# Values estimated by a neural network for known or invented materials (not calculations)

Formula & Symmetry & System & Method & Result \\
\hline
radium gold aluminum selenide (RaAuAlSe$_{4}$) & P4/nbm & - & ML-r²SCAN+rVV10 & estimated energy gap 1.08 eV \\
body-centered cubic Ga & Im$\bar{3}$m & dilute La impurity & ML-r2SCAN & E$_{sol}$ relative to the pure solute element -0.96 eV \\
Ag$_{9}$Yb$_{7}$Na$_{3}$Rb$_{14}$Br$_{47}$ & Cmcm & - & ML-r²SCAN+rVV10 & estimated energy gap 0.05 eV \\
AlGaN$_{2}$(000$\bar{1}$)–Zr$_{3}$Au interface & - & - & ML-r2SCAN & interfacial energy per unit area (γ$_{int}$) -0.61 J m-2 \\